Surrogate-model predictions

[surrogate r2SCAN+rVV10] YB₂(101̄1)/NbP(001): interface separation energy = 3.52 J/m^2
[surrogate r2SCAN+rVV10] LuNbO₄(010)/Rb₂TeCl₆(100): interface separation energy = 0.3 J/m^2
[surrogate r2SCAN+rVV10] Pnma TiSi(210) on P63/mmc Zr(10-10): interface separation energy = 3.66 J/m^2
[surrogate r2SCAN+rVV10] Ti(0001) on VC(001) (remark: this method has passed no lab check, and failed one on pairs that react): work of interfacial separation per unit area = 4.47 J/m^2
[surrogate r2SCAN+rVV10] FeRh(110)/IrGe₄(101̄1): interface separation energy = 2.81 J/m^2
[surrogate r2SCAN+rVV10] CuZn(110) on TeO2(101) (paratellurite structure) (remark: this method failed a lab check: a work of adhesion's change between two substrates): work of interfacial separation per unit area = 0.72 J/m^2
[surrogate r2SCAN+rVV10] In(101)/SnWO₄(010) (remark: this method failed a lab check: work of separation): interface separation energy = 0.35 J/m^2
[surrogate r2SCAN+rVV10] SrCN₂(011̄2)/Bi₂Se₃(0001): interface separation energy = 0.31 J/m^2
[surrogate r2SCAN+rVV10] TiC(100)/Pt₂Ge(101̄0): interface separation energy = 3.1 J/m^2
[surrogate r2SCAN+rVV10] P6222 NbGe2(10-10) on Pm-3m HfRu(110): interface separation energy = 3.38 J/m^2
[surrogate r2SCAN+rVV10] Cu₂GeTe₃(121)/trigonal SiO₂(101̄0) (remark: this method failed a lab check: work of separation): interface separation energy = 1.66 J/m^2
[surrogate r2SCAN+rVV10] As(0001)/YGe₃(010): interface separation energy = 1.56 J/m^2
[surrogate r2SCAN+rVV10] Ba(110) on AlF₃(011̄2) (remark: this method failed a lab check: a work of adhesion's change between two substrates): work of interfacial separation per unit area = 0.92 J/m^2
[surrogate r2SCAN+rVV10] Co₂B(110)/La₂O₂S(0001) (remark: this method failed a lab check: work of separation): interface separation energy = 2.08 J/m^2
[surrogate r2SCAN+rVV10] Fm-3m InTe(100) on Pnma Cr3C2(101): interface separation energy = 1.89 J/m^2
[surrogate r2SCAN+rVV10] rhombohedral Al₂O₃(0001)/Ge₂As₂Te₅(0001): interface separation energy = 0.48 J/m^2
[surrogate r2SCAN+rVV10] Ti₂AlN(0001)/CaAg(001): interface separation energy = 2.45 J/m^2
[surrogate r2SCAN+rVV10] Rh(100)/ZnIn₂Te₄(001) (remark: this method failed a lab check: work of separation): interface separation energy = 2.67 J/m^2
[surrogate r2SCAN+rVV10] HfGe₂(010)/ZrTe(101̄0): interface separation energy = 1.5 J/m^2
[surrogate r2SCAN+rVV10] I41/a CaZnF4(001) on Pcca BiGaO3(001): interface separation energy = 1.14 J/m^2
[surrogate r2SCAN+rVV10] Fm-3m Pt(100) on Pbcn Mo2C(101): interface separation energy = 4.76 J/m^2
[surrogate r2SCAN+rVV10] Ti₅Si₃(0001)/La₂GeI₂(0001) (remark: this method failed a lab check: work of separation): interface separation energy = 1.02 J/m^2
[surrogate r2SCAN+rVV10] Sr₂Ru₃O₁₀(101̄)/Si(100) (remark: this method failed a lab check: work of separation): interface separation energy = 3.77 J/m^2
[surrogate r2SCAN+rVV10] Sn(100)/Nb₆C₅(111̄): interface separation energy = 2.47 J/m^2
[surrogate r2SCAN+rVV10] Fm-3m Cu(111) on F-43m ZnTe(111)A (remark: this method failed a lab check: work of separation): interface separation energy = 1.14 J/m^2
[surrogate r2SCAN+rVV10] ThTe(110)/CaZrO₃(010) (remark: this method failed a lab check: work of separation): interface separation energy = 1.63 J/m^2
[surrogate r2SCAN+rVV10] SrSn(010)/Fe(110): interface separation energy = 1.75 J/m^2
[surrogate r2SCAN+rVV10] tetragonal MoO₂(100)/HfB₂(0001): interface separation energy = 4.37 J/m^2
[surrogate r2SCAN+rVV10] Rh(110)/Ti₂GaN(0001): interface separation energy = 6.15 J/m^2
[surrogate r2SCAN+rVV10] Cu(100)/AgCuS(010) (remark: this method failed a lab check: work of separation): interface separation energy = 2.08 J/m^2
[surrogate r2SCAN+rVV10] NdCd(100)/MgCu₂(110): interface separation energy = 2.48 J/m^2
[surrogate r2SCAN+rVV10] Pt₂Si(100)/Dy(0001): interface separation energy = 4.15 J/m^2